- Mn(GeO4)(OH) (P-1): ML-r2SCAN+U conduction-band effective mass 3 m_0
- Ra2SnO6 (P-3m1, No. 164): ML-DFT (r2SCAN) conduction-band effective mass 0.5 m_0
- C15H14O3 (Pc, No. 7): ML-r2SCAN+rVV10 conduction-band effective mass 7 m_0
- Zn2SnO4 (zinc orthostannate) (Cmmm, No. 65): ML-DFT (r2SCAN) conduction-band effective mass 0.23 m_0
- YNiWO6 (Fmmm, No. 69): ML-r2SCAN+U conduction-band effective mass 1.9 m_0
- Rb3Tb(VO4)2 (P21/m, No. 11): ML-DFT (r2SCAN) conduction-band effective mass 4 m_0
- RbLiCd2F6 (Aem2, No. 39): ML-r2SCAN, without spin-orbit coupling, over all directions conduction-band effective mass 0.5 m_0
- CaAl2GaB3O10 (Cmme, No. 67): ML-DFT (r2SCAN) conduction-band effective mass 0.6 m_0